About these data: all values are estimated by a machine-learned model of the named method and are neither calculated nor measured. Some random noise has been added.

Going by ML-predicted r2SCAN+rVV10, the relaxed work of separation (cost per unit area of detaching the film, with the impurity on the more favourable face) for Sr-terminated orthorhombic perovskite-structured SrZrO3(101) covered first with 11.9 atoms of H per square nanometre and then with RuAl(110) (remark: this method failed a lab check: a work of adhesion's change between two substrates) should be 0.8 J/m^2.
This section concerns Ag(111) on Co2Si-structured Ni2Si(210) with F at 12.1 atoms per nm² where the two meet (remark: not checked against measurements), whose relaxed work of separation (impurity left on the energetically preferred surface) in ML-predicted r²SCAN is about 0.4 J/m^2.
What does ML-predicted HSE give for the binding energy (positive if they attract) (between neutral defects) of a Mn dopant on a Si site next to a vanadium dopant on a Si site in zinc-blende Si0.5Ge0.5 (an ordered alloy)? 1.2 eV.
Evaluating the relaxed work of adhesion for Ir(111) bonded to ZrO2(-111) (baddeleyite type) with a sheet density of 6.8e14 Zr atoms per cm² in between (remark: this method failed a lab check: a work of adhesion's change between two substrates) with ML-predicted r2SCAN+rVV10 gives 2.5 J/m^2.
Going by ML-predicted r²SCAN, the minimum segregation energy (interface minus semiconductor interior, at the most favourable site) for Al at an interstitial site at the Zr0.9Y0.1O1.95/Si(100) interface (remark: an idealized interface; a learned potential made the glass) should be about -3.6 eV.
At the ML-predicted HSE level, the Eb (positive = bound) for neutral defects for a pair made of a substitutional Mo impurity and the Zr interstitial in diamond cubic Si is 2.36 eV.
We consider the (W$_{\mathrm{Si}}$ + Cu$_{\mathrm{i}}$) complex in diamond cubic silicon, for which the ML-predicted HSE E$_b$ (> 0 is attractive) for neutral defects is 1.4 eV.
